Surrogate-model predictions

bulk hexagonal BN, Sc on the B site next to a Fe_i interstitial; ML-HSE06; charge-conserving binding energy for Sc_B(-1) + Fe_i(-1) → Sc_B–Fe_i(-2) 1.49 eV
tetragonal SrTiO3 (I4/mcm), nearest-neighbour configuration of the C_O substitutional defect and substitutional Cd on the Ti site; ML-predicted HSE06; binding energy when E_F lies at the host's own trapped hole's level 0.3 eV